Values estimated by a neural network for possibly hypothetical materials.

Compound; Space group; Theory; Largest ω_LO among the polar modes [cm^-1]
CaV2F12; P-1; ML-r²SCAN and r²SCAN+rVV10; 822
ordered Ca0.8Ba0.2Te; R-3m; ML-r²SCAN and r²SCAN+rVV10; 222
SrSn4(PO4)6; R-3; ML-r2SCAN; 1248
Al2SrSe2S2; Cccm; ML-r²SCAN+rVV10 and r²SCAN; 489
Ga4Mg9Na10Sb4As12; P63mc; ML-r²SCAN and r²SCAN+rVV10; 329
SrMg5Sb4 (strontium magnesium antimonide); Pm; ML-r²SCAN+rVV10 and r²SCAN; 280
Ni2P2O7; P21/c; ML-r²SCAN+U and HSE06; 1264
rubidium tin triiodide (RbSnI3); Pnma; ML-r²SCAN and r²SCAN+rVV10; 141
rubidium lead trichloride (RbPbCl3); Pnma; ML-r²SCAN and r²SCAN+rVV10; 220
As3N5; C2/c; ML-r2SCAN; 1333
Sr2Hf7O16; R-3; ML-r2SCAN; 758
Fe4O3(TaO4)2; P-1; ML-r²SCAN+U and HSE06; 902
Fe2K6Te4O13; P-1; ML-PBEsol+U; 764
Ag2ZnGeTe4; I-4; ML-r²SCAN+rVV10 and r²SCAN; 224
calcium magnesium dioxide (CaMgO2); P4/nmm; ML-r2SCAN; 702
IrI2 (iridium iodide); P21/m; ML-r²SCAN and r²SCAN+rVV10; 193
Ba2SrTe3 (barium strontium telluride); Immm; ML-r2SCAN; 149
Ag3RhN6O12; P21; ML-r2SCAN; 1528
Bi5Y3O12 (bismuth yttrium oxide); I212121; ML-r2SCAN; 619
Rb2Si3Se5S2; R-3; ML-r²SCAN+rVV10 and r²SCAN; 554
CaMgHf2N4 (calcium magnesium hafnium nitride); R-3m; ML-r2SCAN; 666
NiAgScF6 (nickel silver scandium fluoride); P-31c; ML-r2SCAN; 552
Sr2SiTe2Se2; P21/m; ML-r²SCAN and r²SCAN+rVV10; 428
CaIn2Se4 (calcium indium selenide); Cccm; ML-r²SCAN and r²SCAN+rVV10; 247
La2Te4O11; C2/c; ML-r2SCAN; 814
SrCa2O3; P-3m1; ML-r2SCAN; 541
cadmium metaniobate (CdNb2O6); C2/m; ML-r2SCAN; 902
indium(III) phosphate (InPO4); I41/amd; ML-r2SCAN; 1198
calcium molybdenum oxide (CaMoO4); Pbcn; ML-r2SCAN; 943
zinc(II) nitrate (Zn(NO3)2); Pa-3; ML-r²SCAN+U and HSE06; 1538
SrV3O6 (strontium vanadium oxide); I212121; ML-PBEsol+U; 750
Li3SiTe3; C2/m; ML-r²SCAN+rVV10 and r²SCAN; 437